Estimated by a model fitted to DFT

formula  symmetry  system  method  binding energy in the neutral charge state [eV]
HfO2  Pca21  W replacing a Hf atom beside C replacing an O atom  ML-estimated HSE06  3.14